Output of a DFT surrogate (not calculations):

At the ML-GGA-PBEsol level, Cu3Ba3Si2 in #166 shows an intrinsic resistivity at 300 K of 74 μΩ-cm.
At the ML-r2SCAN+rVV10 with HSE06 band edges level, RbDyS2(0001) [R-3m] contacted by NiB(010) [Cmcm] (remark: this method failed a lab check; 4f levels left out) shows an electron barrier height of 2.91 eV.